Approximate values from a learned model for real and hypothetical materials.

Compound	Symmetry	Theory	Bulk modulus B [GPa]
GaTaSeS3	R3	ML-r2SCAN	16
Sn₂VNb₃C₂	P3m1	ML-r2SCAN	162
Cr₈Ti₃ZrSi₁₀	I4̄2m	ML-PBEsol	200
La₃As₂O₇Cl	P4₂/mnm	ML-r²SCAN+D4	77